Estimated by a model fitted to DFT

Se migration by the vacancy mechanism in GaP (F-43m) (zinc-blende, on P's site, paired with a vacancy of P, charge +2) was studied in estimated DFT-HSE06, where its migration barrier equals 2.82 eV.
Within ML-estimated DFT-r2SCAN, Ni migration by the interstitial mechanism in Sc2O3 (Ia-3) (bixbyite, charge +1) is found to have a migration barrier of 1.21 eV.
Within ML-estimated DFT-HSE06, the carbon-arsenic pair (C<sub>O</sub>–As<sub>Ge</sub>) in rutile germanium dioxide (remark: shallow levels aren't counted) is found to have an acceptor ionization energy (0/−) of 2.69 eV.
Within estimated DFT-HSE06, the copper-boron pair (Cu<sub>i</sub>–B<sub>C</sub>) in diamond (carbon) is found to have an E<sub>b</sub> for B<sub>C</sub><sup>-</sup> + Cu<sub>i</sub><sup>+</sup> → (B<sub>C</sub>-Cu<sub>i</sub>)<sup>0</sup> (energy released on pairing) of 1.64 eV.
Ge on Ga's site next to interstitial Li in CuAu-I ordered InGaAs2 (P-4m2) (an ordered alloy) was studied in estimated DFT-HSE06, where its E<sub>b</sub> for E<sub>F</sub> = E<sub>v</sub> + E<sub>g</sub>/2 (energy released on pairing) equals -0.34 eV.
Within ML-estimated DFT-HSE06, the chlorine-magnesium pair (Cl<sub>i</sub>–Mg<sub>Mo</sub>) in 2H-molybdenum disulfide (remark: shallow levels aren't counted) is found to have an acceptor ionization energy (0/−) of 0.29 eV.
Within estimated DFT-HSE06, the fluorine-titanium pair (F<sub>i</sub>–Ti<sub>Ca</sub>) in fluorite calcium fluoride (remark: shallow levels aren't counted) is found to have an ε(+/0) − E<sub>v</sub> of 4.92 eV.
Vanadium migration by the vacancy mechanism in Pt (Fm-3m) (fcc, on Pt's site, paired with a vacancy of Pt) was studied in ML-DFT-r2SCAN, where its migration barrier equals 1.24 eV.